Machine-learning estimates, not calculations

[estimated HSE06] cubic In2O3, S on the O site paired with a missing O atom (remark: shallow levels aren't counted): transition level above valence band (+4/+2) = 0.95 eV
[ML-estimated HSE06] β-Ga2O3, complex of Na at a site normally held by Ga and the Cl_O substitutional defect at nearest-neighbour separation (remark: shallow levels aren't counted): 0/-1 charge-state transition energy above the VBM = 1.08 eV
[estimated HSE06] fluorite CaF2, Cu_i defect as a nearest neighbour of O on the F sublattice (remark: shallow levels aren't counted): ε(+2/+1) above the valence band maximum = 2.8 eV
[ML-estimated HSE06] monoclinic ZrO2 (P21/c), substitutional As on the Zr sublattice paired with Y in place of one Zr atom (remark: shallow levels aren't counted): -2/-4 thermodynamic level (from VBM) = 4.79 eV
[ML-HSE06] quartz (SiO2) (P3221), As on the Si site paired with an extra, interstitial Fe atom (remark: shallow levels aren't counted): transition level above valence band (0/-1) = 5.84 eV
[surrogate HSE06] α-Al2O3, interstitial Cu with Si substituting for Al as its nearest neighbour (remark: shallow levels aren't counted): 0/-2 charge-state transition energy above the VBM = 7.22 eV
[ML-HSE06] polar orthorhombic HfO2, complex of an I atom occupying an O site and N in place of one O atom (remark: shallow levels aren't counted): ε(0/-2) above the valence band maximum = 5.25 eV
[ML-HSE06] rutile GeO2 (P42/mnm), nearest-neighbour configuration of Mg at a site normally held by Ge and Be substituting for Ge (remark: shallow levels aren't counted): transition level for -1/-2 relative to the VBM = 1.38 eV
[ML-HSE06] MgO (Fm-3m), O on the Mg site beside Al at a Mg site (remark: shallow levels aren't counted): ε(+2/+1) above the valence band maximum = 2.4 eV
[surrogate HSE06] Hf0.5Zr0.5O2 in hafnia's polar orthorhombic form, with Hf and Zr in alternate (001) planes, In on Hf's site next to Re on Zr's site (remark: shallow levels aren't counted): thermodynamic charge transition level (-4/-5) from the valence band = 5.51 eV
[ML-HSE06] hafnon, HfSiO4, substitutional Be on the Si site in the first coordination shell of As on the Si sublattice (remark: shallow levels aren't counted): thermodynamic charge transition level (-1/-3) from the valence band = 5.18 eV
[ML-HSE06] germanium, nearest-neighbor pair of substitutional Ti on the Ge sublattice and N in place of one Ge atom (remark: shallow levels aren't counted): transition level for 0/-1 relative to the VBM = 0.24 eV
[surrogate HSE06] In0.5Ga0.5As, with In and Ga in alternate (001) planes (the real alloy is mostly random), tantalum replacing a gallium atom beside an aluminum atom occupying an indium site (remark: shallow levels aren't counted): +1/0 level, VBM-referenced = 0.6 eV
[surrogate HSE06] zinc-blende GaAs, Hf on Ga's site next to interstitial Li (remark: shallow levels aren't counted): position of the +2/0 level above the VBM = 1.22 eV
[ML-estimated HSE06] C (Fd-3m), O occupying one C site paired with Bi occupying one C site at nearest-neighbour distance (remark: shallow levels aren't counted): +1/0 thermodynamic level (from VBM) = 2.57 eV
[surrogate HSE06] 3C-SiC, nearest-neighbor pair of a Na interstitial and In at a C site (remark: shallow levels aren't counted): transition level above valence band (+1/0) = 0.99 eV
[ML-HSE06] bixbyite Y2O3, nearest-neighbor pair of F replacing an O atom and Ag in place of one Y atom (remark: shallow levels aren't counted): thermodynamic charge transition level (+1/0) from the valence band = 0.95 eV
[estimated HSE06] hexagonal GaN, Ti on Ga's site next to interstitial Mn (remark: shallow levels aren't counted): location of ε(+3/+2) above the valence band edge = 0.94 eV
[ML-predicted HSE06] fluorite CeO2, single Na interstitial adjacent to Cl at an interstitial site (remark: shallow levels aren't counted): +2/+1 charge-state transition energy above the VBM = 2.42 eV
[ML-predicted HSE06] zinc-blende GaP, one Na atom in an interstitial position immediately neighbouring Li substituting for Ga (remark: shallow levels aren't counted): ε(0/-1) above the valence band maximum = 0.15 eV
[ML-HSE06] Si2N2O (Cmc21), Ga_Si-Ga_Si pair (remark: shallow levels aren't counted): thermodynamic -1/-2 level above the valence band = 1.97 eV
[ML-predicted HSE06] bixbyite Sc2O3, nearest-neighbour pair of one Co atom in an interstitial position and the S-on-O substitution (remark: shallow levels aren't counted): energy of the +2/+1 transition above the valence band top = 2.81 eV
[ML-predicted HSE06] zinc-blende CdTe (F-43m), As on Te's site next to F on Te's site (remark: shallow levels aren't counted): transition level above valence band (+2/0) = 0.07 eV
[ML-estimated HSE06] zinc-blende InP, Ga on the P site paired with an extra, interstitial Cl atom (remark: shallow levels aren't counted): transition level above valence band (+2/+1) = 0.18 eV
[ML-estimated HSE06] rutile (TiO2), Ga_Ti-Se_O complex (remark: shallow levels aren't counted): transition level above valence band (+5/+3) = 0.47 eV
[ML-estimated hybrid DFT (HSE06)] hexagonal La2O3 (P-3m1), Al on La's site next to interstitial vanadium (V, which isn't a vacancy) (remark: shallow levels aren't counted): trap level E_t − E_v (0/-) = 4.55 eV
[ML-HSE06] zinc-blende ZnS (F-43m), C on Zn's site next to a vacancy of Zn (remark: shallow levels aren't counted): position of the 0/-2 level above the VBM = 2.48 eV
[estimated HSE06] beta-Si3N4, O-on-N substitution directly beside the C interstitial (remark: shallow levels aren't counted): transition level above valence band (-1/-3) = 5.47 eV
[ML-HSE06] zinc-blende BAs, lithium interstitial beside rhenium on the boron site (remark: shallow levels aren't counted): transition level above valence band (+3/+2) = 0.03 eV
[ML-HSE06] diamond cubic Si, Mn at an interstitial site next to interstitial Co (remark: shallow levels aren't counted): thermodynamic +1/0 level above the valence band = 0.81 eV
[surrogate HSE06] molybdenite (MoS2) (P63/mmc), P on the S sublattice as a nearest neighbour of one Sr atom in place of a host Mo atom (remark: shallow levels aren't counted): transition level above valence band (0/-1) = 0.41 eV
[ML-HSE06] tetragonal SrTiO3, 1NN complex of a single In atom replacing Sr with Ga on the Sr sublattice (remark: shallow levels aren't counted): transition level above valence band (0/-1) = 3.36 eV